A fitted model's guesses for real and hypothetical materials (not first-principles results).

compound	space group	functional	remark	result
Sc11V4O25	P1	ML-r²SCAN+U	-	bulk modulus B0 180 GPa
interface of PbHfO3 with CaHfO3, strained to Ba0.5Pb0.5ZrO3 (001)	-	an ML model of a dielectric-dependent hybrid + SOC	this method failed a lab check	CBO (CaHfO3 − PbHfO3) 2.0 eV
NiZrBa6·5H2O	C2	ML-r²SCAN+U+rVV10 and HSE06	-	ε_inf 3.9
(SnO2)0.696(Ga2O3)0.105(ZnO)0.199 glass	-	ML-r2SCAN	a learned potential made the glass	ε(0) 14
P-3m1 CaMg2Bi2(0001) on R3m CTe(11-20)	-	ML-r²SCAN+rVV10	this method failed a lab check	W_sep 0.6 J m-2
(Al2O3)0.729(Sc2O3)0.14(SiO2)0.131 glass	-	ML-r²SCAN+rVV10	a learned potential made the glass	formation energy per atom (E_form) -3.3 eV per atom
Zr2S3Cl	R-3m	ML-r2SCAN	-	bulk modulus B0 30 GPa
interface of Al0.875Ga0.125P0.8125Sb0.1875 with Al0.5625Ga0.4375As0.9375P0.0625, strained to Si (001)	-	ML-HSE06 + SOC	this method failed a lab check	VBO (Al0.875Ga0.125P0.8125Sb0.1875 − Al0.5625Ga0.4375As0.9375P0.0625) -0.1 eV